BN (P63mc), B on N's site, in the growth that favours it most by ML-r²SCAN with HSE06 band edges (remark: further charges may be stable) → defect formation energy of the +2 charge state for EF at the valence band edge 3.96 eV